These calculated values have been blurred a little, so none is exact

According to approximate HSE06, the first-neighbour pair formed by substitutional La on the Hf site and the V_O defect in monoclinic HfO2 has an energy gain upon La_Hf(-1) + v_O(-1) → La_Hf–v_O(-2) of 0.52 eV.
According to approximate HSE06, Ga occupying one Si site with interstitial Cu as its nearest neighbour in diamond cubic Si (Fd-3m) has a binding energy (positive if they attract) (Fermi level at mid-gap) of 0.48 eV.